# ML estimates (not calculations)

compound & method & density [g/cm³] \\
\hline
amorphous As-Ge-Sb-Ga (8 at.% Ge, 6 at.% Sb and 4 at.% Ga, balance As) & an ML model of a learned potential & 4.78 \\